Estimated by a model fitted to DFT

Within ML-r²SCAN+rVV10, trigonal lanthanum oxysulfide (01-11) covered by D0a Cu₃Al(001) (remark: this method failed a lab check: work of separation) is found to have a work of separation of 0.92 J/m².